SrCu₂(AsO₄)₂ (P2₁/c) by ML-r²SCAN and HSE06 → electronic polarisability 17.4 Å³ per formula unit